Estimates, from a fitted model

For each compound: ML-estimated band gap [eV]; ML-estimated enthalpy of formation ΔH_f [eV atom⁻¹]
monoclinic KSn₀.₁₅Bi₀.₈₅P₂Se₇ (P2₁/c): 1.6, -0.43
Ca₂PdSSe₂Te: 0.9, -1.32
InP₂Rb₃: 1.2, -0.50
NaCdCO3F: 5.3, -1.91
Cd₃As₀.₇P₁.₃: 0.33, -0.20
Al₂Ag₂Bi₂S₂.₉Cl₈O₀.₁: 2.2, -1.09
SrHgGeTe4: 1.0, -0.63
CaMgOS: 4.8, -2.62
NaNdO₈Se₂: 4.7, -1.78
In₁.₃Cu₁.₂₄Se₁.₇₆: 1.1, -0.41
Ca3Y2Br3I9: 4.3, -1.87
cubic Li₀.₁Na₀.₉I (Fm-3m): 5.6, -1.48
AlGeTe₃: 1.2, -0.34
InSb0.38As0.62: 0.13, -0.22
Te₀.₃₄Se₀.₆₆: 1.2, -0.03
(NH4)2SnBr6: 2.9, -0.61
MoCBr₃S₂H₅: 2.2, -0.40
Br₃Li₂O₁₁Ta: 4.2, -0.82
K2MgScF7: 9.3, -3.77
C₆Cs₂F₆I₆Mg₂O₃: 3.4, -1.41
MgNa₂S₄Sn: 2.9, -1.18
B₃KO₁₁Si₃: 7.5, -2.91
BaNa₄Se₃: 3.0, -1.49
Cs₃Mn₂Cl₆.₇₉I₀.₂₁: 5.0, -1.98